Predictions of a model fitted to DFT for known or invented materials.

ML-r²SCAN predicts that Y3ZrFe8 (R3m) has an optical dielectric constant (imaginary part, 633 nm) of 25.3.
ML-r²SCAN gives Au3Pd3Rh2 (No. 63) an optical dielectric constant (imaginary part, 633 nm) of 20.8.
ML-r²SCAN gives AcGa2Mg4 (No. 65) an optical dielectric constant (imaginary part, 633 nm) of 25.2.
ML-r²SCAN predicts that Fe3Pt2Al (P2/m) has an optical dielectric constant (imaginary part, 633 nm) of 20.1.
ML-r²SCAN gives Ca8CuGa3Rh28 (No. 139) an optical dielectric constant (imaginary part, 633 nm) of 23.8.
ML-r²SCAN gives Bi2GaHf6 (No. 189) an optical dielectric constant (imaginary part, 633 nm) of 25.2.
ML-r²SCAN gives Pt9ZnGe2 (P4/mmm) an optical dielectric constant (imaginary part, 633 nm) of 41.5.
ML-r²SCAN predicts that F6GaSr (No. 225) has an optical dielectric constant (imaginary part, 633 nm) of 0.1.